Machine-learning estimates, not calculations

Formula	Method	Remark	Work of separation W_sep [J m⁻²]
NiSi (111)/Rh (111) interface	ML-estimated r²SCAN+rVV10	this method has passed no lab check, and failed one on pairs that react	4.7
hexagonal InGaO₃ (0001) on an orthorhombic BaGeO₃ (001) substrate	ML-estimated r²SCAN+rVV10	-	1.22
orthorhombic MoP₂ (010) on an orthorhombic BaPd (111) substrate	ML-estimated r²SCAN+rVV10	-	1.89
cubic NbN (100) on a cubic InTe (100) substrate	ML-estimated r²SCAN+rVV10	-	1.34
tetragonal Mo₃B₂ (100) on a cubic Na₂S (110) substrate	ML-estimated r²SCAN+rVV10	this method failed a lab check: work of separation	1.34
orthorhombic YSi (010) on a tetragonal TaO₂ (100) substrate	ML-estimated r²SCAN+rVV10	-	1.55
tetragonal TiSb₂ (110) on an orthorhombic PtF₄ (010) substrate	ML-estimated r²SCAN+rVV10	this method failed a lab check: work of separation	4.66
Pnma CoB(001) on Pbcn W2C(010)	ML-estimated r²SCAN+rVV10	-	5.2
KBr (001)/AgMg (110) interface	ML-estimated r²SCAN+rVV10	this method failed a lab check: a work of adhesion's change between two substrates	0.35
cubic SrTl (111) on a tetragonal SeO₂ (100) substrate	ML-estimated r²SCAN+rVV10	this method failed a lab check: work of separation	2.25
orthorhombic BaCl₂ (100) on a tetragonal ZnSb₂O₆ (100) substrate	ML-estimated r²SCAN+rVV10	-	0.84
cubic PtIn₂ (110) on a tetragonal Zr₃GeO₈ (101) substrate	ML-estimated r²SCAN+rVV10	this method failed a lab check: work of separation	1.29